The following values are all machine-learning estimates of the named functional's results, rather than calculations or measurements. Some random noise has been added.

With the surrogate r2SCAN functional, the film-substrate work of separation (including relaxation, with the impurity remaining on the surface where it is more stable) for In(101)/polar orthorhombic hafnia-type HfO2(100) with N impurities at 6.6e14 cm⁻² between film and substrate (remark: not checked against measurements) works out to about 1.3 J/m2.
Going by surrogate r2SCAN, the segregation energy per atom (most stable interface position minus a position inside the semiconductor) for an interface between Ru (hcp) and Ge(111) containing one vanadium atom in an interstitial position (remark: an idealized interface) should be about -2.0 eV.
Within the surrogate HSE06 approximation, the pair binding energy for one Pt atom in an interstitial position and interstitial Na side by side in SiGe, ordered as zinc blende (the real alloy is random) (remark: all defects neutral) takes the value 1.11 eV.
For monolayer MoSe2 containing the vanadium-on-Mo substitution and the Br_Se substitutional defect as nearest neighbours, we find the surrogate HSE06 pair binding energy (neutral charge states, negative if unbound) to be about 1.6 eV.
With exchange and correlation described by surrogate r2SCAN, the interfacial dopant segregation energy for V on SiGe(110) with one S atom in place of a host Si atom at the interface (remark: an idealized interface) is -3.1 eV.
In this work, the neutral-pair binding energy for Ta at a site normally held by Si and the Pd_i defect in adjacent positions in the SiGe (F-43m) lattice at the surrogate HSE06 level is 1.5 eV.
Within surrogate HSE06, the defect-pair binding energy (all species neutral, positive for attraction) for a pair of adjacent defects in zinc-blende ZnS comprising the Pt_Zn substitutional defect and Cl substituting for S comes to 1.38 eV.
For a system consisting of a single Na interstitial at the HfGa3/Si(110) interface (remark: an idealized interface), the surrogate r2SCAN segregation energy (negative when the best interface site is more stable than a site inside the semiconductor) is -1.6 eV.
Q: What is the surrogate HSE06 pair stabilization energy (energy saved by combining two neutral defects into a neutral complex) for an interstitial Zr atom with Cu occupying one Si site as its nearest neighbour in silicon? A: 2.35 eV.
Surrogate r2SCAN predicts the segregation energy for interstitial N at the interface of Ge(110) with an overlayer of Nb2AlC (MAX phase) (remark: an idealized interface) to be -2.7 eV.
For a substitutional Be atom located at the Ge(001)/PdIn (CsCl type) boundary (remark: an idealized interface), the surrogate r2SCAN segregation energy per atom (most stable interface position minus a position inside the semiconductor) is -0.74 eV.
Question: For a complex of one Zr atom in an interstitial position and interstitial Cr at nearest-neighbour separation in SiGe, ordered as zinc blende (the real alloy is random), what is the pair binding strength (energy by which the neutral pair lies below its separate neutral constituents) in surrogate HSE06? Answer: about 1.17 eV.
In surrogate HSE06, the capture energy (drop in energy on adding one neutral interstitial to the neutral cluster) associated with one Zr atom in an interstitial position attached to a vacancy whose nearest neighbours include three In in germanium is 1.69 eV.
The short answer is that the surrogate r2SCAN interface segregation energy (lowest-energy interface site minus semiconductor bulk site) for an interface between ScGa and SiGe(110) containing substitutional Bi on the Si site (remark: an idealized interface) is about -1.0 eV.
In this work, the neutral complex binding energy for SrTiO3 (I4/mcm) with B at an interstitial site sitting right next to Pd substituting for Ti at the surrogate HSE06 level is 4.5 eV.
